Estimates, from a fitted model

For each compound: ML-estimated heat of formation [eV/atom]; ML-estimated volume per atom [Å^3]
Cs5MnAu2Cl13, -1.52, 30.9
Fe2Lu2KBrO9, -2.15, 14.13
InTi2Lu3O10, -3.37, 11.87
B2Pd0.4425Rh0.4425, -0.22, 9.05
beryllium selenate, -1.54, 12.44
ZnN2, 0.12, 12.82
Sn5Rh4, -0.51, 18.38
Mg2Si4H2O11, -2.87, 10.68
Y8P6O27, -3.49, 12.02
FeAl3, -0.28, 14.74
TcBi3S8, -0.36, 23.0
WNa4O5 (I4/m), -2.16, 12.34
AuIF6, -1.27, 16.35
Co9Zr2TbSi4B4, -0.63, 11.76
BiLi6Si3F21, -3.21, 11.34
GdNaRb2Cl6, -2.43, 29.9